Rough figures, taken from calculations and perturbed at random

## baddeleyite-type HfO2, Ba on Hf's site next to interstitial Cu
approximate HSE06 results
E(-1/-3) − E_VBM: 4.87 eV